Learned estimates of DFT results for materials that may not exist (not simulated directly)

Compound; Space group; Case; Theory; Remark; Result
YSc6Ni2TeS4; R-3m; -; ML-r²SCAN; -; resistivity at 300 K 73 μΩ cm
Sc2O3; R-3c; Co interstitial (Co_i); an ML model of the study of a defect (r2SCAN, against HSE06's band edges); further charges may be stable; defect's formation energy in mid-gap, under the growth that favours it 2.12 eV
tetragonal Pt2Si(101) grown on cubic BaO(100); -; -; ML-r2SCAN+rVV10; this method failed a lab check; work of separation 1.04 J/m²
cubic Ca3SnO(110)/monoclinic TaON(100) junction; -; -; ML-r2SCAN+rVV10 with HSE06 band edges; -; valence offset (film less substrate) 3.24 eV
AgTa0.75Nb0.25O3/SrHfO3 on PrScO3(001); -; -; an ML model of a dielectric-dependent hybrid+SOC; this method failed a lab check; hole barrier from the first layer into the second 1.11 eV
Ca3La2Hf2Pd2O14; Fd-3m; -; ML-r²SCAN; -; mean lattice thermal conductivity with one isotope of each element at 300 K by the Boltzmann equation in r2SCAN 4.1 W/(m K)
YNbO4; I41/amd; migration of the Y vacancy, ion charge: 3, path: the easiest; ML-r2SCAN on a learned potential's paths; -; migration barrier 2.39 eV
amorphous SiO2/HfO2 stack with an oxide layer whose cations are 75% yttrium and 25% holmium; -; -; ML-r²SCAN; "a learned potential made the glass; this method failed a lab check; the HfO2 is largely crystalline"; threshold shift -0.377 V
cubic ZrRh3(110) grown on cubic TiIr3(111), lattice match 2; -; -; ML-r2SCAN+rVV10; this method failed a lab check; work of separation 5.32 J/m²
PaNb3Mo3Os2O18; C2; -; ML-r2SCAN+U and HSE06; -; electronic permittivity 7.28
1L-InSe supported on Mo(110); -; -; ML-r2SCAN+rVV10 with HSE06 band edges; this method failed a lab check; electron barrier 1.00 eV
Ir3GaH; Cmce; (100) face; ML-r²SCAN; -; work function 5.04 eV
Cu2SbSe4; P-42m; -; ML-r²SCAN; -; plasma frequency 2.65 eV
I4/mmm BaO2(001) on Pm-3m Ca3PN(100); -; -; ML-r2SCAN+rVV10; this method failed a lab check; work of separation 1.00 J/m²
KNbO3/SrHf0.25Ti0.75O3 grown on CaTiO3(001); -; -; an ML model of a dielectric-dependent hybrid+SOC; this method failed a lab check; electron barrier from the first layer into the second 0.83 eV
Ba2(SeO4)(OH)2; C2/c; -; ML-HSE06; -; estimated band gap 6.06 eV
CoPt7; I4/mmm; -; ML-PBEsol; -; resistivity at 300 K 10.7 μΩ cm
tetragonal TaP(001)/trirutile MgSb2O6(101) stack; -; -; ML-r2SCAN+rVV10 with HSE06 band edges; this method failed a lab check; electron barrier -0.18 eV
Hf; P63/mmc; dilute Cu solute; ML-r²SCAN; -; heat of solution from its element 0.66 eV
amorphous Se35Ga3S62; -; -; an ML model of a learned potential; -; density 2.82 g/cm³
KBaGdMo3O12; Cc; neutral vacant Mo site (VMo), Mo-rich growth conditions; ML-r2SCAN+U; -; formation energy 11.26 eV
PbNi(SeO3)2; Pnma; (101) surface, from the bulk band edges; ML-r2SCAN+U; -; ionization potential 6.12 eV
Rb8Mn8O23; Amm2; -; ML-r2SCAN+U; -; shear modulus 15.9 GPa
amorphous Si41Al40La19 oxide; -; -; ML-r²SCAN; a learned potential made the glass; estimated gap with tail states 4.32 eV
Y2Bi12NiRuO24; R-3; -; ML-HSE06; -; estimated band gap 2.07 eV
Al4P6N12S; Cm; -; ML-r²SCAN; -; static dielectric constant 7.9
NiNb3O6; P6322; neutral Ni vacancy, Ni-rich; ML-r²SCAN; -; formation energy 0.59 eV
Lu4CuSe16O37; C2/m; -; ML-r2SCAN and HSE06; -; static dielectric constant 9.5
CsRu2P2; I4/mmm; (103) face; ML-r²SCAN; -; work function 3.45 eV
Cu2SnS2; Pm; (001) face, from the bulk band edges; ML-HSE06; -; ionization potential 4.91 eV
amorphous Ta89Ag11; -; -; ML-r2SCAN with HSE06's shift; "a learned potential made the glass; this method failed a lab check"; estimated Tauc gap 2.68 eV
Mn3In3Co4Ni2C3; P-3m1; -; ML-r²SCAN; -; estimated band gap 0.00 eV